# Learned estimates of DFT results for real and hypothetical materials (not simulated directly)

We ran ML-r²SCAN+rVV10 with HSE06 band edges on the rock salt-structured LiF(110)/Ta(110) interface and found that its Schottky barrier Φ_n is 4.87 eV.
When the scheelite-structured LiYF4(112)/Os(0001) interface is calculated with ML-r²SCAN+rVV10 with HSE06 band edges, the Schottky barrier Φ_n is 4.47 eV.
We ran ML-r²SCAN+rVV10 with HSE06 band edges on Al(111) on Zr-ended SrZrO3(101) (orthorhombic perovskite structure) and found that its Schottky barrier Φ_n is 1.31 eV.
When the zabuyelite-structured Li2CO3(001)/Sb(0001) interface is calculated with ML-r²SCAN+rVV10 with HSE06 band edges, the Schottky barrier Φ_n is 4.08 eV.
When the andalusite-structured Al2SiO5(001)/K(110) interface is calculated with ML-r²SCAN+rVV10 with HSE06 band edges, the Schottky barrier Φ_n is 1.99 eV.
When Pt(001) on MoO3(100) (molybdite structure) is calculated with ML-r²SCAN+rVV10 with HSE06 band edges, the Schottky barrier Φ_n is 0.39 eV.
When the TiO2(110) (rutile type)/Pt(111) interface is calculated with ML-r²SCAN+rVV10 with HSE06 band edges, the Schottky barrier Φ_n is 0.74 eV.
When RuAl(110) on SnO2(110) (rutile structure) is calculated with ML-r²SCAN+rVV10 with HSE06 band edges, the Schottky barrier Φ_n is -0.24 eV.
We ran ML-r²SCAN+rVV10 with HSE06 band edges on the Ga2O3(11−20) (corundum type)/CuAu(101) interface and found that its Schottky barrier Φ_n is 0.86 eV.
We ran ML-r²SCAN+rVV10 with HSE06 band edges on the SiC(10−10) (4H type)/Ag(111) interface and found that its Schottky barrier Φ_n is 1.76 eV.
When the β-NaFeO2-structured LiGaO2(010)/CoAl(110) interface is calculated with ML-r²SCAN+rVV10 with HSE06 band edges, the Schottky barrier Φ_n is 1.30 eV.
We ran ML-r²SCAN+rVV10 with HSE06 band edges on Sb(0001) on Li2O(111) (antifluorite structure) and found that its Schottky barrier Φ_n is 5.43 eV.